1. ScTiCoZn (space group F4̄3m, #216): ML-DFT (r2SCAN) free-carrier plasma energy without interband screening 2.78 eV
2. HfW (space group P4/nmm, #129): ML-DFT (r2SCAN) free-carrier plasma energy without interband screening 5.38 eV
3. PtPd₂Au₃ (space group P4/mmm, #123): ML-DFT (r2SCAN) free-carrier plasma energy without interband screening 6.09 eV
4. Nd₃ScGa₃SnMo₂ (space group Fm3̄m, #225): ML-DFT (r2SCAN) free-carrier plasma energy without interband screening 2.94 eV
5. UCo2Y2 (space group I4/mmm): ML-DFT (r2SCAN) free-carrier plasma energy without interband screening 2.97 eV
6. FePd₂Zn (space group P4/mmm, #123): ML-DFT (r2SCAN) free-carrier plasma energy without interband screening 6.05 eV
7. ZrTi₃Nb₈Cu₄C₁₆ (space group P312, #149): ML-DFT (r2SCAN) free-carrier plasma energy without interband screening 2.79 eV
8. SrHfAg (space group Pnma, #62): ML-DFT (r2SCAN) free-carrier plasma energy without interband screening 2.29 eV
9. Ag₃Cu₂Ga (space group Pmm2, #25): ML-DFT (r2SCAN) free-carrier plasma energy without interband screening 7.36 eV
10. Y3Al2SiC (space group Immm): ML-DFT (r2SCAN) free-carrier plasma energy without interband screening 2.85 eV
11. Ca₂CuAu₄Al₃ (space group Pmm2, #25): ML-DFT (r2SCAN) free-carrier plasma energy without interband screening 5.15 eV
12. Sr₂Sn₄Te₆Pt₅Pb₄ (space group P2/m, #10): ML-DFT (r2SCAN) free-carrier plasma energy without interband screening 2.51 eV
13. Tc5Ge2Rh21W5 (space group Imm2): ML-DFT (r2SCAN) free-carrier plasma energy without interband screening 3.30 eV
14. AuIrPtZn (space group P3̄m1, #164): ML-DFT (r2SCAN) free-carrier plasma energy without interband screening 5.58 eV
15. CuGe2Te4 (space group Pm): ML-r2SCAN+rVV10 free-carrier plasma energy without interband screening 3.09 eV
16. La₂Au₂Al₃ (space group C2/m, #12): ML-DFT (r2SCAN) free-carrier plasma energy without interband screening 3.57 eV
17. LaRhAl₆ (space group P4/mmm, #123): ML-DFT (r2SCAN) free-carrier plasma energy without interband screening 4.66 eV
18. Al₂Co₃Pd₉Au₆ (space group Amm2, #38): ML-DFT (r2SCAN) free-carrier plasma energy without interband screening 4.56 eV
19. Sr₃Ag₂As (space group Cmmm, #65): ML-DFT (r2SCAN) free-carrier plasma energy without interband screening 3.16 eV
20. Ta6FeCoRu8 (space group P21/m): ML-DFT (r2SCAN) free-carrier plasma energy without interband screening 2.82 eV
21. Au4InBi10 (space group R3m): ML-DFT (r2SCAN) free-carrier plasma energy without interband screening 4.18 eV
22. Ta₅Ti₉Cr₆Ga₁₀C₁₀ (space group P2/c, #13): ML-DFT (r2SCAN) free-carrier plasma energy without interband screening 1.95 eV
23. Rh6InAl4Sn (space group Amm2): ML-DFT (r2SCAN) free-carrier plasma energy without interband screening 4.69 eV
24. Zr3NiC (space group Cmcm): ML-DFT (r2SCAN) free-carrier plasma energy without interband screening 2.85 eV
25. YbInC4 (space group Pbam): ML-DFT (r2SCAN) free-carrier plasma energy without interband screening 2.43 eV
26. SrPtHfIn (space group R3m, #160): ML-DFT (r2SCAN) free-carrier plasma energy without interband screening 3.25 eV
27. Y₃Zr₃NiTe₂ (space group P6̄2m, #189): ML-DFT (r2SCAN) free-carrier plasma energy without interband screening 2.59 eV
28. Ti3AlAs4 (space group Pm-3m): ML-DFT (r2SCAN) free-carrier plasma energy without interband screening 4.41 eV
29. Fe₂GaP (space group Cmcm, #63): ML-DFT (r2SCAN) free-carrier plasma energy without interband screening 2.77 eV
30. Ga₈N (space group P1̄, #2): ML-DFT (r2SCAN) free-carrier plasma energy without interband screening 4.92 eV
31. LaPt₂In (space group P6₃/mmc, #194): ML-DFT (r2SCAN) free-carrier plasma energy without interband screening 4.71 eV
32. YIrAs₃ (space group I4mm, #107): ML-DFT (r2SCAN) free-carrier plasma energy without interband screening 3.97 eV